These calculated values have been blurred a little, so none is exact.

Q: What is the approximate r2SCAN segregation energy from bulk GaAs for Sc in place of Ga or In at the interface of In0.25Ga0.75As on GaAs(001) (0.78×10¹⁴ per cm²)? A: -0.2 eV.
Estimated segregation energy from bulk InP for a substitutional Bi impurity (As or P site) at the In₀.₅Ga₀.₅As/InP(001) interface (sheet concentration of 1.43×10¹⁴ atoms/cm²) (approximate r2SCAN): -0.08 eV.
If approximate HSE06 is used for interstitial Na at the Ge/Si(001) interface (sheet concentration of 1.69×10¹⁴ atoms/cm²), the resulting solute energy difference (germanium interior minus silicon interior) is -0.3 eV.
Based on approximate r2SCAN, the lowest obtained energy ΔE_min at 4.52 Å defect spacing and charge 0, measured from the closest-pair configuration for a Ga–Bi defect pair (GaSi–BiSi) in diamond cubic elemental silicon (Fd-3m, cubic) is estimated at 0.4 eV.
The segregation energy from bulk Si₀.₅Ge₀.₅ for Cu_i at the Si₀.₅Ge₀.₅/Si(110) heterointerface (sheet concentration of 0.6×10¹⁴ atoms/cm²) (remark: the alloy is an ordered stand-in), according to approximate r2SCAN, is -0.12 eV.
The approximate r²SCAN+rVV10 with HSE06 band edges n-type Schottky barrier height for Cu(111) bonded to LaScO₃(001) (orthorhombic perovskite structure) is about 2.46 eV.
For a Ti–Sr defect pair (TiHf–SrHf) in monoclinic hafnium(IV) oxide, the complex binding energy (EF at the CBM, energy cost of separating the pair) at the approximate HSE06 level of theory is -0.5 eV.
We consider a Ca–Al defect pair (CaHf–AlHf) in m-hafnium(IV) oxide (remark: the host may rearrange around Al_Hf–Ca_Hf(-1)), for which the approximate r2SCAN metastable double acceptor level (-/2-) above Ev is 0.42 eV.
Note that the approximate r²SCAN+rVV10 with HSE06 band edges n-type Schottky barrier height for a Rh(111) contact on ScAlO₃(100) (remark: this method failed a lab check: a barrier's change between two metals on one substrate) is 3.1 eV.
